Formula & Space group & Functional & Total magnetic moment per atom [μB per atom] \\
\hline
C3PbO8 & P2 & ML-r2SCAN meta-GGA & 0.000 \\